Li6MgSe4 (lithium magnesium selenide) in P-42m, T/K = 300 / ML-DFT (r2SCAN) / monoisotopic lattice thermal conductivity: 4.4 W m-1 K-1
Sr2MnS3 (strontium manganese sulfide) in Pnma, T/K = 300 / ML-r2SCAN+rVV10 / monoisotopic lattice thermal conductivity: 2.47 W m-1 K-1
B2SbAsSe2S6 in P21/c, temperature: 300 / ML-DFT (r2SCAN) / κL (avg., isotopically pure, 300 K, r2SCAN-BTE): 0.77 W m-1 K-1
HgMgTe2 (mercury magnesium telluride) in Pmc2_1, T/K = 300 / ML-r2SCAN+rVV10 / monoisotopic lattice thermal conductivity: 0.92 W m-1 K-1
Ba2SnGeAs in Cm, temperature: 300 / ML-DFT (r2SCAN) / κL (avg., isotopically pure, 300 K, r2SCAN-BTE): 0.91 W m-1 K-1
V4SiAg2Bi2O16 in R-3c / ML-DFT (r2SCAN) / κL (avg., isotopically pure, 300 K, r2SCAN-BTE): 0.86 W m-1 K-1
LiScPS4 in I-4, T/K = 300 / ML-DFT (r2SCAN) / monoisotopic lattice thermal conductivity: 1.45 W m-1 K-1
Cu2CdPSe4 in Pmn2_1 / ML-DFT (r2SCAN) / κL (avg., isotopically pure, 300 K, r2SCAN-BTE): 1.77 W m-1 K-1
CdTeO2F2 in R-3, T/K = 300 / ML-DFT (r2SCAN) / monoisotopic lattice thermal conductivity: 1.76 W m-1 K-1
CaLaAsTe in F-43m, at 300 K / ML-r2SCAN+rVV10 / monoisotopic lattice thermal conductivity: 6.2 W m-1 K-1
CuAuGa2Te4 (copper gold gallium telluride) in I-4, T/K = 300 / ML-r2SCAN+rVV10 / monoisotopic lattice thermal conductivity: 1.45 W m-1 K-1
BaP2GeSe4 in C222_1, temperature: 300 / ML-r2SCAN+rVV10 / κL (avg., isotopically pure, 300 K, r2SCAN-BTE): 0.63 W m-1 K-1